ML estimates for possibly hypothetical materials (not simulated directly)

At the ML-r2SCAN+rVV10 level, KHfSe2F (space group P2_1/m, no. 11) shows an electron mass (along c) of 4 m_e.
According to ML-r2SCAN, SrNiAuGa2 intermetallic (space group Imm2, no. 44) has a longitudinal sound speed of 3.6 km/s.
At the ML-r2SCAN+rVV10 level, rubidium strontium cerium chloride (Rb4SrCeCl10) (space group I4/mmm, no. 139) shows a highest longitudinal phonon frequency at gamma of 294 cm-1.
According to ML-r2SCAN+rVV10 shifted to the HSE06 gap, Si14H24AuKN2O6S2 (space group P-1) has a Abbe number of 24.
At the ML-r2SCAN level, calcium zinc tin nitride (CaZnSnN2) (space group R-3m, no. 166) shows a volume of 16 Å³/atom.
At the ML-r2SCAN level, La3FeCo2As6Rh3 (space group R-3m, no. 166) shows a lowest plasma frequency of 1.5 eV.
According to ML-r2SCAN, Ba4Sr2Co3Ge3 (space group Imm2) has a colour CIELAB (L*) of 72.
According to ML-r2SCAN, NiIrCsSn (space group Immm) has a spin polarisation at Fermi level of -15 %.
According to ML-r2SCAN, W4Mn5Zn intermetallic (space group P4/mmm, no. 123) has a Young's modulus of 258 GPa.
According to ML-r2SCAN, Dy2Be2GeO7 (space group P-421m) has a highest longitudinal phonon frequency at gamma of 1032 cm-1.
At the ML-r2SCAN+rVV10 level, mercury fluoride (HgF) (space group P2_1/m, no. 11) (evaluated at temperature T = 300 K) shows a lattice thermal conductivity in 100 nm grains of 1.5 W/(m K).
According to ML-r2SCAN+rVV10, a neutral vacancy on the S sublattice in Ge4OS3 (space group P-1, no. 2) (S-rich limit) has a change of net moment of 0.0 μB.
At the ML-r2SCAN with HSE06 band edges level, a vacancy on the C sublattice in C11H11Cl4N3OPd (space group P-1, no. 2) (in the growth limit that most favours this defect) (remark: further charges may be stable) shows a formation energy with Fermi level at valence band top (charge +2) of 1.7 eV.
At the ML-r2SCAN level, HfCoGa intermetallic (space group P-62m, no. 189) shows an interband ε2 (3 eV) of 20.
At the ML-r2SCAN level, calcium indium nitride (CaIn5N) (space group P4/mmm, no. 123) shows an absorption of a small sphere in water (400 to 700 nm) of 14 μm²/μm³.
According to ML-r2SCAN, ZrAg3 intermetallic (space group Pmmn, no. 59) has a reflectance (550 nm) of 52 %.
According to ML-r2SCAN, Zr6SnGe2O18 (space group P3m1, no. 156) has a minimum lattice thermal conductivity of 1.4 W/(m K).
According to ML-HSE06, barium chromium sulfide (BaCr2S4) (space group Pmmn, no. 59) has a reflectance below the gap of 0.18.
According to ML-r2SCAN, BaCuMg intermetallic (space group I-4m2, no. 119) has a states at Fermi level of 0.7 per eV per atom.
According to ML-r2SCAN, strontium aluminum oxide (SrAl2O4) (space group Fd-3m, no. 227) (evaluated at temperature T = 300 K) has a lattice thermal diffusivity of 1.8 mm²/s.
At the ML-r2SCAN level, a neutral vacancy on the Cu sublattice in copper gold germanide (Cu3Au4Ge) (space group I4/mmm, no. 139) shows a change of the net moment by a vacancy of 0.00 μB.
At the ML-r2SCAN level, silver titanium sulfide (Ag2TiS3) (space group C2/m, no. 12) shows a r2SCAN gap without the coupling of 0.7 eV.
At the ML-r2SCAN level, Ca7Y2AgW11O44 (space group P21/c) shows a transverse sound speed of 2.5 km/s.
According to ML-r2SCAN, PtAu8 (space group I4/mmm) has an elastic constant (C66) of 17 GPa.